formula	functional	remark	work of interfacial separation per unit area [J/m²]
interface between Pt(111) and PtSi(011) (MnP structure)	ML-r2SCAN+rVV10	this method failed a lab check	3.62
interface between Fe(110) and SiC(10−10) (4H structure)	ML-r2SCAN+rVV10	this method failed a lab check	3.66
interface between Mg(0001) and BeAl2O4(100) (olivine structure)	ML-r2SCAN+rVV10	this method failed a lab check	1.41
interface between RuAl(110) and MgAl2O4(001) (spinel structure)	ML-r2SCAN+rVV10	this method failed a lab check	0.86